| formula | space group | functional | Poisson's ratio |
|---|---|---|---|
| BaLa6Zn4 | P-6m2, hexagonal | ML-DFT-r2SCAN | 0.300 |
| AgPtZn4 | C2/m, monoclinic | ML-DFT-r2SCAN | 0.378 |
| Al2Be6Fe2Nb3 | P4mm, tetragonal | ML-DFT-r2SCAN | 0.209 |
| K10O9Zn4 | P42/nmc, tetragonal | ML-DFT-r2SCAN | 0.320 |
| SrHfZrIr2 | I-4m2 | ML-DFT-r2SCAN | 0.373 |
| B4PdSc | I4/mmm, tetragonal | ML-DFT-r2SCAN | 0.259 |
| Ca3F28Fe4MgSr4 | P21/c, monoclinic | ML-r²SCAN+U | 0.292 |
| Pd2ZnZr2 | P4/mbm, tetragonal | ML-DFT-r2SCAN | 0.364 |
| Ru3Sc | Pnma, orthorhombic | ML-DFT-r2SCAN | 0.346 |
| As2Cu2O8Zn | P1, triclinic | ML-DFT-r2SCAN | 0.304 |
| CrH11NO2Ti10 | P21/m, monoclinic | ML-r²SCAN+rVV10 | 0.272 |
| AsPd3 | Pmma, orthorhombic | ML-DFT-r2SCAN | 0.410 |